compound & theory & remark & result \\
\hline
Ba$_{0.5}$Pb$_{0.5}$SnO$_{3}$/KNbO$_{3}$ heterostructure grown on BaHf$_{0.25}$Ti$_{0.75}$O$_{3}$(001) & an ML model of a dielectric-dependent hybrid + SOC & this method failed a lab check & conduction band offset (KNbO$_{3}$ relative to Ba$_{0.5}$Pb$_{0.5}$SnO$_{3}$) -0.26 eV \\
amorphous S72Mg15Sr8Al5 oxide & an ML model of a learned potential & - & density 2.99 g/cm^3 \\